Rough figures, taken from calculations and perturbed at random

Cu migration by the interstitial mechanism in GaAs (F-43m) (zinc-blende, charge +1) was studied in approximate r2SCAN, where its 3D migration barrier equals 0.18 eV. Within approximate HSE06, zinc-vacancy-assisted migration of zinc-site scandium in SeZn (F-43m) (zinc-blende, q = -1) is found to have a 3D migration barrier of 1.35 eV. Hf_i migration in O2Ti (I4_1/amd) (anatase, q = +4) was studied in approximate HSE06, where its 3D migration barrier equals 1.71 eV. Titanium-vacancy-assisted migration of titanium-site magnesium in Si2Ti (Fddd) (C54) was studied in approximate r2SCAN (remark: 2 of the search's elastic bands or relaxations gave no result, which could hide a lower path), where its 3D migration barrier equals 3.62 eV. Within approximate HSE06, Sn migration by the vacancy mechanism in AlN (P63mc) (wurtzite, on Al's site, paired with a vacancy of Al, charge -2) is found to have a migration barrier within the (0 0 1) plane of 2.71 eV. Within approximate r2SCAN, tantalum-vacancy-assisted migration of tantalum-site silicon in NTa (P-6m2) (WC-type) is found to have a migration barrier within the (0 0 1) plane of 3.39 eV. Mn migration by the interstitial mechanism in LiTaO3 (R3c) (rhombohedral, charge +2, unpaired electrons: 5) was studied in approximate r2SCAN, where its 3D migration barrier equals 2.63 eV. Within approximate r2SCAN, F migration by the interstitial mechanism in BeO (P63mc) (wurtzite, charge -1) is found to have a migration barrier within the (0 0 1) plane of 0.43 eV. Mg_i migration in O3SrTi (I4/mcm) (tetragonal, q = +2) was studied in approximate r2SCAN, where its 3D migration barrier equals 0.95 eV. Within approximate r2SCAN, Co migration by the interstitial mechanism in CaF2 (Fm-3m) (fluorite-type, charge +2, unpaired electrons: 3) (remark: By the program's test, r2SCAN's top is a crossing of two electronic states, and not a smooth saddle) is found to have a 3D migration barrier of 2.34 eV. Within approximate r2SCAN, Nb migration by the vacancy mechanism in NiSi2 (Fm-3m) (fluorite-type, on Ni's site, paired with a vacancy of Ni) (remark: The r2SCAN search in 96 sites also met a path whose top is at only about 2.6 eV) is found to have a 3D migration barrier of 3.44 eV. P migration by the interstitial mechanism in GaSb (F-43m) (zinc-blende, charge -1) was studied in approximate r2SCAN (remark: The final single points moved r2SCAN's barrier by +0.25 eV, so it depends on the k-points, or on which electronic state a run finds), where its 3D migration barrier equals 1.06 eV. Al_i migration in BN (P6_3/mmc) (hexagonal, q = +3) was studied in approximate r2SCAN, where its migration barrier within the (0 0 1) plane equals 0.5 eV. Within approximate r2SCAN, N migration by the vacancy mechanism in SnO (P4/nmm) (tetragonal, on O's site, paired with a vacancy of O, charge -1) (remark: In r2SCAN, at the highest saddle, a mostly filled level lies 0.15 eV above the host's conduction edge, so with that method's gap the defect may not hold this charge there) is found to have a migration barrier within the (0 0 1) plane of 2.17 eV. Na_i migration in GaP (F-43m) (zinc-blende, q = +1) was studied in approximate HSE06, where its 3D migration barrier equals 0.62 eV. Sb_i migration in O3Sc2 (Ia-3) (bixbyite, q = +5) was studied in approximate r2SCAN (remark: r2SCAN's barrier changed by +0.54 eV from the smaller supercell to the larger, so it may not be converged in the cell's size), where its 3D migration barrier equals 2.92 eV.